# Machine-learning estimates for known or invented materials

I41/a BaWO4(001) on Ia-3 La2O3(110); ML-r2SCAN+rVV10 with HSE06 band edges; valence-band offset (BaWO4 minus La2O3): -1.58 eV
Ba5Sb2O2 in C2/m, (40-1) surface; ML-r²SCAN; ionisation energy: 2.62 eV
TiSe2/monolayer BiOI; ML-r2SCAN+rVV10; rigid work of separation: 0.24 J/m²
amorphous Nb17.3Zr8.8W3.2O70.6; ML-r2SCAN with HSE06's shift (remark: a learned potential made the glass; this method failed a lab check); predicted optical band gap (Tauc): 4.15 eV
Sr12Zr3Ti9P4O45 in I4mm; ML-r²SCAN; clamped-ion dielectric permittivity ε(∞): 4.78
monolayer MoSe2 on ZrC(100); ML-r2SCAN+rVV10 with HSE06 band edges (remark: this method failed a lab check); electron barrier height: 0.34 eV
cubic NdB6(111) deposited on cubic CaTe(100); ML-r2SCAN+rVV10 (remark: this method failed a lab check); work per unit area to separate the interface into two free surfaces: 0.58 J/m²
PbSi3 (112) in P-4m2; ML-r2SCAN+rVV10; specific surface energy: 0.91 J/m²
Sc5WRu6 in Cmmm; ML-r²SCAN; K0: 177 GPa
amorphous Ge42Ti32W26 oxide; ML-r²SCAN (remark: a learned potential made the glass); static relative permittivity: 10.0
PbNbTe in I4/mmm; ML-r2SCAN+rVV10; E_f: -0.27 eV per atom
Bi3Pt/a-HfSiO4 interface; ML-r²SCAN (remark: a learned potential made the glass); unrelaxed work of adhesion: 0.14 J/m²